# Predictions of a model fitted to DFT for known or invented materials

With ML-r²SCAN, we obtain for K<sub>2</sub>LiMnH<sub>6</sub> [P-3m1] (remark: without LO-TO splitting) a highest zone-center phonon frequency of 1658 cm⁻¹. Calculations on ReMg<sub>4</sub> [Ccce] with ML-r²SCAN (remark: without LO-TO splitting) yield a highest zone-center phonon frequency of 334 cm⁻¹. With ML-r²SCAN, we obtain for Sn3GeS8 [Pbam] (remark: without LO-TO splitting) a highest zone-center phonon frequency of 360 cm⁻¹. Calculations on Zn<sub>2</sub>GeO<sub>4</sub> [Pnma] with ML-HSE (remark: without LO-TO splitting) yield a highest zone-center phonon frequency of 831 cm⁻¹. Calculations on HfTi<sub>2</sub>Pd<sub>4</sub>Sb<sub>4</sub> [I-42m] with ML-r²SCAN (remark: without LO-TO splitting) yield a highest zone-center phonon frequency of 240 cm⁻¹. With ML-r²SCAN+U, we obtain for Ca2ZnWO6 [P1] (remark: without LO-TO splitting) a highest zone-center phonon frequency of 833 cm⁻¹. With ML-r²SCAN+U, we obtain for MgMo<sub>2</sub>O<sub>7</sub> [P2<sub>1</sub>] (remark: without LO-TO splitting) a highest zone-center phonon frequency of 1016 cm⁻¹. Calculations on Y<sub>2</sub>Hf<sub>4</sub>ZrAu<sub>6</sub> [P-1] with ML-r²SCAN (remark: without LO-TO splitting) yield a highest zone-center phonon frequency of 183 cm⁻¹. With ML-r²SCAN, we obtain for InWO<sub>4</sub>F [C2/m] (remark: without LO-TO splitting) a highest zone-center phonon frequency of 1034 cm⁻¹. Calculations on Sr2FeO3Br [P3] with ML-r²SCAN (remark: without LO-TO splitting) yield a highest zone-center phonon frequency of 678 cm⁻¹. Calculations on Mn<sub>2</sub>Co<sub>2</sub>BrF<sub>7</sub> [P2<sub>1</sub>/m] with ML-r²SCAN+U (remark: without LO-TO splitting) yield a highest zone-center phonon frequency of 494 cm⁻¹. Calculations on Ta2MoC2 [I4/mmm] with ML-r²SCAN (remark: without LO-TO splitting) yield a highest zone-center phonon frequency of 664 cm⁻¹. With ML-r²SCAN+rVV10, we obtain for Mn<sub>2</sub>Sb<sub>2</sub>S<sub>5</sub> [C2/m] (remark: without LO-TO splitting) a highest zone-center phonon frequency of 306 cm⁻¹. Calculations on BaPbBr<sub>2</sub>F<sub>2</sub> [P4mm] with ML-r²SCAN (remark: without LO-TO splitting) yield a highest zone-center phonon frequency of 270 cm⁻¹. With ML-r²SCAN, we obtain for HfSnO<sub>4</sub> [Cm] (remark: without LO-TO splitting) a highest zone-center phonon frequency of 761 cm⁻¹. Calculations on YPtSb [F-43m] with ML-r²SCAN (remark: without LO-TO splitting) yield a highest zone-center phonon frequency of 175 cm⁻¹.